- cubic PbTiO3 (100)/Ca3WO6 (001) interface: ML-r2SCAN+rVV10 (remark: this method failed a lab check) work of separation per unit area 2.61 J/m2
- Pb3TiO5 (P21): ML-r2SCAN meta-GGA bulk modulus 28.7 GPa